Provenance: each value below was estimated by a machine-learned model emulating the named method, and none was calculated or measured. Some random noise has been added.

If you need the separation energy per unit area (after relaxation, impurity kept on the side that minimizes the energy) for an interface holding F at 1.60 monolayer coverage between Na(110) and BaO(001) (remark: this method failed a lab check: a work of adhesion's change between two substrates), ML-predicted r2SCAN+rVV10 gives 0.6 J m-2.
Applied to the Cu(111)/ZrN(110) interface with S at 6.8 atoms per nm² (remark: not checked against measurements), ML-predicted r2SCAN gives the relaxed work of adhesion as about 1.3 J m-2.
The value we adopt for the ML-predicted r2SCAN work of adhesion (energy per area to part the interface into relaxed surfaces, leaving the impurity where the energy is lower) of an overlayer of In(101) on Mo2N(100) with 0.86 ML of Cl at the buried interface (remark: not checked against measurements) is 0.2 J m-2.
With the ML-predicted r2SCAN functional, the relaxed separation work (lower of the values for leaving the impurity on the film or on the substrate) for a film of Li(110) on AlN(11-20) with 3.7 atoms/nm² of H at the interface (remark: not checked against measurements) works out to 1.6 J m-2.
If ML-predicted r2SCAN+rVV10 is used for Pd(111) in contact with ZnWO4(010) across an interface containing F at 2.2 atoms per nm² (remark: this method failed a lab check: a work of adhesion's change between two substrates), the resulting film-substrate work of separation (including relaxation, with the impurity remaining on the surface where it is more stable) is about 0.9 J m-2.
System: a layer of CuZn(110) on a substrate of Ni2B(101) with 4.2 atoms/nm² of O sandwiched between them (remark: this method has passed no lab check, and failed one on pairs that react); functional: ML-predicted r2SCAN+rVV10; work of separation after relaxation: about 2.5 J m-2.
As for the Ag(111)-on-MoB(112) interface carrying a sheet density of 8.7e14 S atoms per cm² (remark: this method has passed no lab check, and failed one on pairs that react), the work of separation (relaxed separated slabs minus the joined interface, per unit area, with the impurity on its preferred side) with ML-predicted r2SCAN+rVV10 comes out at about 0.9 J m-2.
For reference, the ML-predicted r2SCAN+rVV10 work of separation for Cd(0001) in contact with TiO2-ended BaTiO3(001) across an interface containing a sheet density of 1.1e15 B atoms per cm² (remark: this method failed a lab check: a work of adhesion's change between two substrates) is 1.5 J m-2.
Question: For Cr(110) in contact with YSi(111) across an interface containing O at 1/3 monolayer coverage (remark: not checked against measurements), what is the impurity-modified work of separation in ML-predicted r2SCAN? Answer: 2.4 J m-2.
When the Cr(110)/ZnO(10-10) interface with F at an areal density of 12.9 nm^-2 (remark: this method failed a lab check: a work of adhesion's change between two substrates) is treated with ML-predicted r2SCAN+rVV10, the relaxed work of adhesion is 0.68 J m-2.
For Ta(110) in contact with baddeleyite-type HfO2(001) across an interface containing an amount of Cl equivalent to 2/3 ML (remark: not checked against measurements), we find the ML-predicted r2SCAN relaxed interfacial work of separation to be 0.3 J m-2.
The ML-predicted r2SCAN+rVV10 data give the relaxed work of adhesion for a layer of Cr(110) on a substrate of C-ended WC(0001) with an amount of S equivalent to 0.17 ML sandwiched between them (remark: this method has passed no lab check, and failed one on pairs that react) as about 5.5 J m-2.
ML-predicted r2SCAN separation energy per unit area (after relaxation, impurity kept on the side that minimizes the energy) for Bi(0001) bonded to PtSi(111) with 3.8e14 S atoms per square centimetre in between (remark: not checked against measurements): 0.16 J m-2.
In this work, the work of separation after relaxation for W(110) deposited over 4.5 atoms of B per square nanometre on S-ended Ti2SC(0001) (remark: this method has passed no lab check, and failed one on pairs that react) at the ML-predicted r2SCAN+rVV10 level is 1.8 J m-2.
For a system consisting of Nb(110) deposited over a sheet density of 9.0e14 Cr atoms per cm² on LiF(110) (remark: not checked against measurements), the ML-predicted r2SCAN relaxed adhesion energy (work per area to split the interface, minimized over which surface keeps the impurity) is 1.0 J m-2.
For BaF2(110) covered first with H at a coverage of 0.35 ML and then with Nb(110) (remark: not checked against measurements), the relaxed separation work (lower of the values for leaving the impurity on the film or on the substrate) expected from ML-predicted r2SCAN is about 0.2 J m-2.
